Machine-learning estimates for materials that may not exist (not calculations)

[ML-r2SCAN+rVV10] Ti3AuSi5 (P-42_1m): estimated band-gap energy = 0.00 eV
[ML-r2SCANh] Be2CdGa12Se3N12 (R3m) (remark: without LO-TO splitting): maximum zone-center phonon frequency (no LO-TO splitting) = 805 cm-1
[ML-HSE06+SOC] Si0.5Ge0.375Sn0.125/Hg0.625Zn0.375S on Si0.25Ge0.75(001) (remark: this method failed a lab check): Ev(Si0.5Ge0.375Sn0.125) - Ev(Hg0.625Zn0.375S) = 1.10 eV
[ML-r2SCAN with HSE06 band edges] ZrSi2/AlGaN2 (000-1) interface (remark: this method failed a lab check): n-type SBH = 1.82 eV
[ML-HSE06] In3WN5 (P21): optical dielectric constant = 6.24
[ML-r2SCAN and r2SCAN+rVV10] Y5Al3Se12 (Ia-3d): ε(0) = 13.6
[ML-r2SCAN+rVV10] single-layer PtSe2 supported on Pd (111): unrelaxed W_sep = 1.69 J/m²
[an ML model of a dielectric-dependent hybrid+SOC] junction between β-Al1.25In0.25Ga0.5O3 and β-Al1.25In0.5Ga0.25O3, coherently strained to (001)-oriented β-Al0.25Sc1.75O3 (remark: this method failed a lab check): Ev(β-Al1.25In0.25Ga0.5O3) - Ev(β-Al1.25In0.5Ga0.25O3) = -0.12 eV